rhombohedral TmTlAsHO4 (R3m) by ML-r²SCANh -> static dielectric constant ε0 14.4
film of MgTe2(100) on Y3GaO6(110) by ML-r²SCAN+rVV10 (remark: this method failed a lab check) -> work per unit area to separate the interface into two free surfaces 0.76 J/m²
amorphous titanium phosphorus calcium oxide (P/(Ti+P+Ca) = 0.16, Ca/(Ti+P+Ca) = 0.12) by ML-r²SCAN with HSE06's shift (remark: a learned potential made the glass; this method failed a lab check) -> estimated Tauc gap 4.17 eV
LaOCl(001)/PbS(110) by ML-r²SCAN+rVV10 with HSE06 band edges -> ΔEv (film relative to the substrate) -3.23 eV
Ca4GeTe3 (I4/mmm) by ML-r²SCAN+rVV10 -> E_f -1.54 eV atom⁻¹
orthorhombic Mg2CoPdN (Imm2) by ML-r2SCAN -> plasma frequency 3.39 eV
rhombohedral K3Fe3TiO8 (R-3m) by ML-r²SCAN+U -> effective mass of holes 2.14 m_e
TiB2 on InAlAs2(110) by ML-r²SCAN with HSE06 band edges (remark: this method failed a lab check) -> φBn 0.42 eV
In0.5625Al0.4375As0.8125Sb0.1875/In0.1875Al0.3125Ga0.5As0.375Sb0.625 on GaSb(001) by ML-HSE06 with spin–orbit coupling (remark: this method failed a lab check) -> ΔEv (first layer relative to the second layer) -0.31 eV
CaInZnGa2 (I-4m2) by ML-r2SCAN -> estimated electronic band gap 0.00 eV
cubic LiNb7 (Im-3m) by ML-r2SCAN -> bulk elastic modulus 144 GPa
P4/nmm WO3(001) on Fddd Sc2Se3(001), fit 2 by ML-r²SCAN+rVV10 (remark: this method failed a lab check) -> work per unit area to separate the interface into two free surfaces 0.63 J/m²
hexagonal Ti2PSe2 (P6_3mc), Se_Ti–Ti_Se double antisite, charge: 0 by ML-r2SCAN -> energy cost of swapping two nearby atoms 5.87 eV
tetragonal MgNi5Ga2 (I4/mmm) by ML-r2SCAN -> plasma frequency 4.24 eV
monoclinic Ca2LaNpO6(010) slab (Pc) by ML-r2SCAN -> IP 4.26 eV
orthorhombic Rb3Y7ScIn7F48(010) slab (Amm2) by ML-r2SCAN -> IP 8.66 eV